Approximate values from a learned model for possibly hypothetical materials (not calculations):

ML-r2SCAN gives RhAlCO [P63mc] a Fröhlich α (electrons) of 0.56.
ML-r2SCAN gives monoclinic Cs3F7La [Cm] a Fröhlich α (electrons) of 13.9.